Q: What does ML-r2SCANh give for orthorhombic barium calcium thorium oxide BaCaThO4 [Pmmn] (remark: without LO-TO splitting)?
A: The ω_max(Γ) is 620 cm-1.

Q: What does ML-r2SCAN+U give for MgCoCrO4 [Pbca] (remark: without LO-TO splitting)?
A: The ω_max(Γ) is 706 cm-1.

Task: estimate the ML-r2SCAN+rVV10 result for triclinic ordered ZnSi0.5Sn0.5Ag2Se4 [P-1] (remark: without LO-TO splitting).
Answer: ω_max(Γ) 412 cm-1

Q: What does ML-r2SCAN+U give for triclinic Ni4Mo4O17(O2) [P1] (remark: without LO-TO splitting)?
A: The ω_max(Γ) is 1123 cm-1.

Q: What does ML-DFT (r2SCAN) give for SmCrO4Br [C2/m] (remark: without LO-TO splitting)?
A: The ω_max(Γ) is 986 cm-1.

Q: What does ML-hybrid DFT (HSE06) give for Zr3SnO7 [C2/m] (remark: without LO-TO splitting)?
A: The ω_max(Γ) is 779 cm-1.

Task: estimate the ML-r2SCAN+U result for triclinic vanadium cobalt lead oxide V4Co3Pb2O15 [P-1] (remark: without LO-TO splitting).
Answer: ω_max(Γ) 943 cm-1

Q: What does ML-r2SCAN+U give for orthorhombic FeMoSbO6 [Amm2] (remark: without LO-TO splitting)?
A: The ω_max(Γ) is 823 cm-1.

Q: What does ML-DFT (r2SCAN) give for tetragonal calcium copper germanide CaCu2Ge2 [I4/mmm] (remark: without LO-TO splitting)?
A: The ω_max(Γ) is 243 cm-1.

Task: estimate the ML-DFT (r2SCAN) result for trigonal strontium magnesium phosphide SrMg2P2 [P-3m1] (remark: without LO-TO splitting).
Answer: ω_max(Γ) 322 cm-1

Task: estimate the ML-DFT (r2SCAN) result for Ca3Ta6O11 [P-3m1] (remark: without LO-TO splitting).
Answer: ω_max(Γ) 691 cm-1

Task: estimate the ML-r2SCAN+rVV10 result for hexagonal ordered Tl2Cd0.5Hg0.5SnTe4 [P-6m2] (remark: without LO-TO splitting).
Answer: ω_max(Γ) 180 cm-1

Q: What does ML-r2SCAN+U give for trigonal K3V(PO4)2 [P-3m1] (remark: without LO-TO splitting)?
A: The ω_max(Γ) is 1166 cm-1.

Q: What does ML-r2SCAN+U give for Li2MnSnO4 [P4122] (remark: without LO-TO splitting)?
A: The ω_max(Γ) is 642 cm-1.

Task: estimate the ML-hybrid DFT (HSE06) result for Na2FeC6 [P4/mmm] (remark: without LO-TO splitting).
Answer: ω_max(Γ) 2036 cm-1

Q: What does ML-r2SCAN+rVV10 give for trigonal copper manganese strontium telluride CuMnSr2Te4 [P3] (remark: without LO-TO splitting)?
A: The ω_max(Γ) is 189 cm-1.